At the ML-DFT-r2SCAN level, Na3Y3US8 (space group #166) shows an electronic permittivity of 4.8.
According to ML-DFT-HSE06, ordered Sc0.5Al0.5N (space group #186) has an electronic permittivity of 5.2.
According to ML-DFT-HSE06, NiRe2O8 (nickel perrhenate) (space group #198) has an electronic permittivity of 2.9.
According to ML-DFT-r2SCAN, YRhZn4 (space group #216) has an electronic permittivity by r2SCAN of 28.